Surrogate-model predictions

film of TiB(001) on Hf(0001)
functional: estimated r²SCAN+rVV10
ideal work of separation (W_sep): 4.78 J/m²

film of ferroelectric orthorhombic ZrO2(100) on Ar(100)
functional: estimated r²SCAN+rVV10
ideal work of separation (W_sep): 0.22 J/m²